| Crystal | Space group | Method | Result |
|---|---|---|---|
| CsCrF4 | P21/c | ML-HSE | optical permittivity ε_opt 2.33 |
| BAsO4 | I-4, no. 82 | ML-r²SCAN | electronic part of the relative permittivity at the r²SCAN level 2.88 |
| K4NdBi3Te2O6 | R-3m, no. 166 | ML-r2SCAN and r2SCAN+rVV10 | optical permittivity ε_opt 5.64 |
| MoP2O6 | C2/c, no. 15 | ML-HSE | optical permittivity ε_opt 2.97 |
| Hg2Nb2O7 | Fd-3m, no. 227 | ML-r2SCANh | optical permittivity ε_opt 6.26 |
| TmAgP2Te6 | P-31c | ML-HSE | optical permittivity ε_opt 9.8 |
| C28H28N2O4 | P-1, no. 2 | ML-r²SCAN | optical permittivity ε_opt 3.03 |
| Re3WS4O4 | C2, no. 5 | ML-r²SCAN | electronic part of the relative permittivity at the r²SCAN level 8.5 |
| ZrTeS4 | C2/m, no. 12 | ML-r²SCAN | electronic part of the relative permittivity at the r²SCAN level 11.3 |
| Ba3NiNb2O9 | P-3m1 | ML-r2SCAN+U and HSE06 | optical permittivity ε_opt 4.57 |
| NaMgSb | P-62m, no. 189 | ML-HSE06+D3 | optical permittivity ε_opt 8.6 |
| B8SbAs5P2 | Pm | ML-r²SCAN | optical permittivity ε_opt 9.6 |
| Be3N2 | P63/mmc, no. 194 | ML-r2SCANh | optical permittivity ε_opt 4.25 |
| LaCu2Bi3O8 | P1, no. 1 | ML-r²SCAN | electronic part of the relative permittivity at the r²SCAN level 6.62 |
| CsIO2 | P3121, no. 152 | ML-r²SCAN | electronic part of the relative permittivity at the r²SCAN level 3.11 |
| Nb3SeBr4Cl3 | P3m1 | ML-r²SCAN | electronic part of the relative permittivity at the r²SCAN level 6.01 |
| Cs2S2O8 | P21/c, no. 14 | ML-HSE | optical permittivity ε_opt 2.23 |
| MgBeGe2P4 | I-4, no. 82 | ML-HSE | optical permittivity ε_opt 8.8 |
| Tl3Sn6PbF17 | P3, no. 143 | ML-r²SCAN | electronic part of the relative permittivity at the r²SCAN level 3.40 |
| Hf4SiAg2Sn3O17 | Fmmm, no. 69 | ML-r2SCAN and r2SCAN+rVV10 | optical permittivity ε_opt 4.22 |
| LaSbS3 | Pna21 | ML-HSE | optical permittivity ε_opt 8.2 |
| La2SbPPb4O12 | P21/c, no. 14 | ML-r²SCAN | optical permittivity ε_opt 4.80 |
| H2Se | P2/c | ML-r²SCAN | electronic part of the relative permittivity at the r²SCAN level 3.41 |
| C12H18Cu4I4N4 | P-1, no. 2 | ML-HSE | optical permittivity ε_opt 3.42 |
| CaMnTi2S6 | P42mc, no. 105 | ML-HSE | optical permittivity ε_opt 9.8 |
| Li7AmO6 | R3, no. 146 | ML-r2SCANh | optical permittivity ε_opt 3.46 |
| C6H12Cl2CaSe2 | Cmc21, no. 36 | ML-HSE | optical permittivity ε_opt 2.84 |
| Sr3Ta3Al2GaO15 | Pc, no. 7 | ML-r²SCAN | optical permittivity ε_opt 3.95 |
| Ba5Te4As6Se12S8 | P-1, no. 2 | ML-r2SCAN and r2SCAN+rVV10 | optical permittivity ε_opt 7.68 |
| La4PdO7 | C2/m, no. 12 | ML-HSE | optical permittivity ε_opt 4.60 |
| ordered Na1.75Li0.25Cr2SnS6 | P63, no. 173 | ML-r2SCAN and r2SCAN+rVV10 | optical permittivity ε_opt 6.30 |
| Al2VWO6 | P-1 | ML-HSE | optical permittivity ε_opt 4.63 |